At the ML-r2SCAN+rVV10 with HSE06 band edges level, an Au(110)/CaF<sub>2</sub>(111) stack (remark: this method failed a lab check) shows an n-SBH of 4.3 eV.